Properties predicted by machine learning for real and hypothetical materials (not simulated directly)

crystal  space group  case  theory  remark  result
Fe2SeCl  P4/mmm, no. 123  -  ML-r²SCAN  -  formation energy -0.4 eV/atom
MnZnGe  Cmcm, no. 63  -  ML-GGA-PBEsol  -  predicted band gap 0.0 eV
Sr2ZnZrS5  Cmc21, no. 36  -  ML-HSE06 with spin-orbit coupling where it matters, averaged at 300 K, over all directions  -  mean hole mass in HSE06 1.0 mₑ
non-crystalline Ni27Ge73  -  -  ML-r²SCAN  a learned potential made the glass; the modulus is about 15% above a fully relaxed glass's  Young's modulus 76 GPa
(0001) GeAl2Te4 surface  R-3m, no. 166  from the bulk band edges  ML-HSE  -  ionization energy 4.7 eV
CaB2O4  Pccn  -  ML-HSE  -  predicted band gap 7.7 eV
NiSc2S4  Imma, no. 74  N at the S position  ML-HSE  further charges may be stable  transition level above valence band (+1/0) 0.2 eV
MnZn6Ag3Ir2Rh3  P-6m2, no. 187  -  ML-r²SCAN  -  plasma frequency 3.8 eV